Estimates, from a fitted model

For each compound: ML-estimated H_V [GPa]; ML-estimated incompressibility [GPa]; ML-estimated Young modulus [GPa]
Ag0.92Sb0.08: 2.17 92 75
Ta0.9I0.1: 4.92 154 173
Pd2.9Ni0.1Sn (Pm-3m): 2.97 164 172
LaCr2: 3.23 68 53
Ga0.5Ge1.5Fe: 6.3 124 178
Sb4Au (No. 41): 1.88 53 58
ZrFe2Si2: 10.8 171 255
TbLi2Si2: 4.87 63 119
AlCuHg2Se4: 1.34 56 54
Sb0.57Ag0.75Bi1.35Pt0.25: 1.95 68 58
Dy2Zr2O7 (Fd-3m): 12.5 169 231
Re7C3: 15.4 398 494
In3Sc2Si: 3.30 78 97
Pd5B3: 8.0 192 157
Te3H2S10: 1.04 13.7 20.0
Ge2SB: 5.5 44.3 87